Estimates for ideal, clean interfaces

cubic HfRu(100) covered by orthorhombic Co₂Si(001)
functional: estimated r²SCAN+rVV10
W_sep: 4.78 J/m2

hexagonal CrSi₂(10-10) covered by delafossite PtCoO₂(01-12)
functional: estimated r²SCAN+rVV10
remark: this method failed a lab check: work of separation
W_sep: 2.85 J/m2